# A fitted model's guesses (not calculations)

* Au2IrNi3Mg3 in P4mm: ML-r²SCAN absorptive part of the interband relative permittivity at 5 eV 5.78
* SrO2 in C2/c: ML-r²SCAN vibrational part of the static dielectric constant 6.2
* Ti2PtRuCa in I-4m2: ML-r²SCAN cohesive energy including spin-orbit coupling 5.27 eV atom⁻¹
* Te6O11Br2 in Cmcm: ML-r2SCAN+rVV10 shifted to the HSE06 gap absorption coefficient at 589 nm from direct transitions 0.0 per μm